Q: What is the ML-estimated incompressibility of Pt7Se2?
A: 110 GPa.

Q: What is the ML-estimated work function φ of Xe0.8Mg0.2?
A: 3.78 eV.

Q: What is the ML-estimated static dielectric constant of PbSn0.7Ti0.3O3?
A: 350.

Q: What is the ML-estimated thermal conductivity of LiSc2InSe5?
A: 2.37 W/(m K).

Q: What is the ML-estimated band gap energy of In2O7Sn2?
A: 3.7 eV.

Q: What is the ML-estimated band gap energy of Na3TaSe4?
A: 1.9 eV.

Q: What is the ML-estimated volume per atom of ZnH4C2Se2N2O2?
A: 13.87 Å³ per atom.

Q: What is the ML-estimated elastic constant C12 of LiCa3Cl3F4?
A: 21.1 GPa.